# Values estimated by a neural network for real and hypothetical materials (not first-principles results)

ML-r2SCAN+rVV10 predicts that Fd-3m LaPt2(111) on Pbam Ca2SnO4(010) has an interface dipole of -0.3 eV. ML-r2SCAN+rVV10 gives amorphous Sn44Al31Si25 oxide (remark: a learned potential made the glass) a mean coordination of the cations of 5.0. ML-r²SCAN gives Zn$_2$YFeCu$_2$Al$_3$ (space group Amm2) a Debye temperature of 404 K. ML-r²SCAN predicts that Y3Te4Br (space group Pnma) has a r2SCAN gap without the coupling of 0.7 eV. ML-r²SCAN gives K$_2$S$_2$O$_8$ (space group P$\bar{1}$) a total infrared intensity of 2924 km/mol. ML-r2SCAN+SOC gives Sr$_6$N$_3$HCl$_2$ (space group P$\bar{3}$m1) a valence spin splitting coefficient α of 0.000 eV Å. ML-r²SCAN predicts that Y$_8$Ta$_3$GeTe$_3$S$_{10}$ (space group Cm) has a sunlight absorbed by an opaque piece of 68 %. ML-r²SCAN gives VZrPt (space group Imm2) a sunlight absorbed by an opaque piece of 40 %.